# ML estimates

ML-PBEsol + SOC run on Ba2LaMg [P4mm] finished: resistivity at 300 K = 98 μΩ cm
ML-r²SCAN+rVV10 with HSE06 band edges run on monolayer WSi2N4 on Ru(10-10) (remark: this method failed a lab check) finished: electron barrier = 0.6 eV
ML-DFT (r2SCAN) run on Ni solute in Mo at 600 K finished: free energy of segregation to grain boundaries = -1.2 eV
ML-hybrid DFT (HSE06) run on CaSnO3 [Pnma], N on O's site (remark: further charges may be stable) finished: transition level above valence band (0/-1) = 2.6 eV
ML-HSE06 + SOC run on Ga0.3125In0.6875P/InP0.6875As0.3125 heterostructure, pseudomorphic on GaAs(001) (remark: this method failed a lab check) finished: electron barrier from the first layer into the second = -0.3 eV
ML-DFT (r2SCAN) run on Ga [P63/mmc], Mo at infinite dilution finished: heat of solution from its element = 0.5 eV
ML-r²SCAN+rVV10 run on lithium gallium telluride LiGa3Te5 [P213] finished: bulk modulus = 28 GPa
ML-DFT (r2SCAN) run on LaAlSi2 [P3m1] (remark: without LO-TO splitting) finished: top optical phonon = 386 cm⁻¹
ML-r²SCAN+rVV10 run on ZrMo2 intermetallic [P-3m1] finished: shear modulus = 60 GPa
ML-r²SCAN+rVV10 run on a-Ag0.25As0.49Sb0.21Te0.05 (remark: a learned potential made the glass) finished: density = 6.5 g/cm³
ML-DFT (r2SCAN) run on Fe3Ti intermetallic [P4/mmm], (101) face finished: surface energy = 2.5 J/m²
ML-r²SCAN with HSE06 band edges run on Al17O21N3 [P1], H in an interstitial position, optimal growth conditions for forming the defect (remark: further charges may be stable) finished: formation energy with Fermi level in mid gap = 1.2 eV
ML-r²SCAN+D4 run on AlZrTe3Cl [P-3m1], (0001) face finished: surface energy = 0.1 J/m²
ML-DFT (r2SCAN) run on La3Al3Zn3Ir2 intermetallic [C2/m] finished: plasma frequency = 3.0 eV
ML-DFT (r2SCAN) run on crystalline Nb3HfC4/a-ZrO2 interface, with 7 O/nm² at the interface (remark: a learned potential made the glass; this method failed a lab check) finished: effective work function = 3.9 eV
ML-DFT (r2SCAN) run on Ru–Ga2AsSb(001) interface finished: interface energy = 1.1 J/m²
ML-DFT (r2SCAN) run on amorphous SiO2/HfO2 with an oxide layer of 50% Nb and 50% Sr (remark: a learned potential made the glass; this method failed a lab check; the HfO2 is largely crystalline) finished: threshold shift = -0.68 V
ML-DFT (r2SCAN) run on sodium platinum sulfide Na8PtS6 [R-3], at T = 300 K finished: isotopically pure lattice thermal conductivity = 1.6 W/(m K)
ML-DFT (r2SCAN) run on Ni3Ga2Ge [Cmmm], (110) surface finished: adsorption energy of S by r2SCAN = -1.1 eV
an ML model of a learned potential run on a-Si0.76Mg0.24O1.76 finished: density = 2.3 g/cm³
ML-hybrid DFT (HSE06) run on MnFe2PbI2O4 [P2/m] finished: predicted band gap = 2.3 eV
ML-hybrid DFT (HSE06) run on HfO2 [Pca21], V on Hf's site (remark: further charges may be stable) finished: transition level above valence band (0/-1) = 2.4 eV
ML-DFT (r2SCAN) run on cobalt nickel boride CoNiB [Fmmm] finished: energy of formation = -0.2 eV per atom
ML-r²SCAN+rVV10 with HSE06 band edges run on PbI2 monolayer/TiN(110) interface (remark: this method failed a lab check) finished: electron barrier = 0.6 eV
ML-r²SCAN+rVV10 with HSE06 band edges run on WSi2N4 monolayer/ZrN(100) interface (remark: this method failed a lab check) finished: electron barrier = 0.0 eV
ML-DFT (r2SCAN) run on GaSi7Mo5Pt [P-1] finished: plasma frequency = 2.4 eV
ML-r²SCAN+rVV10 run on amorphous Si87B13 oxynitride with 74% N (remark: a learned potential made the glass) finished: density = 2.8 g/cm³
ML-PBE0 run on Sr2GeO4 [P4mm] (remark: without LO-TO splitting) finished: top optical phonon = 708 cm⁻¹
ML-r²SCAN+rVV10 run on C24H36N2O6 [P-1] finished: hole mass = 11 m_e
ML-DFT (r2SCAN) run on titanium silicide Ti3Si [I-42m] finished: plasma frequency = 1.5 eV
ML-r²SCAN with HSE06 band edges run on calcium indium oxide CaIn2O4 [Cmcm], Ca self-interstitial, optimal growth conditions for forming the defect (remark: further charges may be stable) finished: formation energy with Fermi level in mid gap = 1.9 eV
ML-r²SCAN with HSE06 band edges run on samarium vanadium molybdenum oxide Sm6V12MoO27 [P-1], N dopant on an O site, optimal growth conditions for forming the defect (remark: further charges may be stable) finished: formation energy with Fermi level in mid gap = 1.0 eV